crystal & symmetry & functional & estimated band gap [eV] \\
\hline
trigonal O$_{9}$Sr$_{4}$V$_{2}$ & P$\bar{3}$c1 & ML-HSE06 & 3.45 \\